Machine-learning estimates, not calculations

{"formula": "Y3Al5O12", "case": "C on interstitial sites in charge state +4, garnet", "xc": "ML-estimated r2SCAN", "hopping barrier for long-range diffusion [eV]": 1.43}